Machine-learning estimates, not calculations

Calculations on titanium nitride (100)/potassium aurate (001) with ML-r2SCAN+rVV10 (remark: this method failed a lab check: work of separation) yield a work of separation per unit area of 0.22 J/m2.
With ML-r2SCAN+rVV10, we obtain for neodymium monosulfide (100)/ZrPtGe(001) a work of separation per unit area of 1.95 J/m2.
With ML-r2SCAN+rVV10, we obtain for a nickel monoaluminide (110) coating on lithium chloride (001) (rock salt type) (remark: this method failed a lab check: a work of adhesion's change between two substrates) an interface separation energy of 0.27 J/m2.
With ML-r2SCAN+rVV10, we obtain for BaPdS₂(010)/Sr₂Sn(100) a work of separation per unit area of 1.07 J/m2.
Calculations on Zr₅Al₃C(101̄0)/thallium iodide (010) with ML-r2SCAN+rVV10 (remark: this method failed a lab check: work of separation) yield a work of separation per unit area of 0.74 J/m2.
With ML-r2SCAN+rVV10, we obtain for tetrapalladium sulfide (100)/bcc tungsten(110) a work of separation per unit area of 4.99 J/m2.
With ML-r2SCAN+rVV10, we obtain for trigonal silicon nitride (101̄0)/lithium peroxide (112̄0) a work of separation per unit area of 3.28 J/m2.
With ML-r2SCAN+rVV10, we obtain for ScPt₃(100)/RbNdS₂(101̄1) (remark: this method failed a lab check: work of separation) a work of separation per unit area of 1.1 J/m2.
With ML-r2SCAN+rVV10, we obtain for an AgMg(110) coating on SrVO₃(110) (cubic perovskite type) (remark: this method has passed no lab check, and failed one on pairs that react) an interface separation energy of 1.23 J/m2.
With ML-r2SCAN+rVV10, we obtain for Nb₄O₅(100)/thallium antimony telluride (101̄4) (remark: this method failed a lab check: work of separation) a work of separation per unit area of 2.13 J/m2.
With ML-r2SCAN+rVV10, we obtain for bismuth iridate (100)/yttrium tetraboride (001) a work of separation per unit area of 3.83 J/m2.
With ML-r2SCAN+rVV10, we obtain for CuAu(101)/Te₂SO₇(110) (remark: this method failed a lab check: work of separation) a work of separation per unit area of 0.68 J/m2.